Estimates, from a fitted model

We note that O$_{29}$Sr$_{12}$Zn$_{17}$ has an ML-estimated bulk modulus B of 108 GPa.

Datasheet — molybdenum monocarbide
ML-estimated polycrystalline Young's modulus ........ 587 gigapascals